| compound | space group | theory | Im ε$_{inter}$ at ħω = 2 eV |
|---|---|---|---|
| Ba$_{2}$La$_{8}$Ga$_{3}$Ir$_{5}$Rh$_{2}$ | Pmm2 | ML-DFT (r2SCAN) | 17.3 |
| Co$_{8}$Pb$_{5}$C$_{2}$Se$_{5}$ | Cm | ML-DFT (r2SCAN) | 19.3 |
| La$_{2}$Zn$_{2}$In$_{3}$ | Cmcm | ML-DFT (r2SCAN) | 25.9 |
| K$_{2}$CrCl$_{4}$ | I4/mmm | ML-r2SCAN+U+rVV10 | 0.236 |
| rock-salt TbN | - | ML-DFT (r2SCAN) | 5.42 |
| PdAs$_{4}$ | C2/m | ML-DFT (r2SCAN) | 14.9 |
| Sc2MgC4 | P2/m | ML-DFT (r2SCAN) | 8.5 |
| La$_{2}$Pd$_{3}$PtGa$_{4}$ | P$\bar{4}$m2 | ML-DFT (r2SCAN) | 12.4 |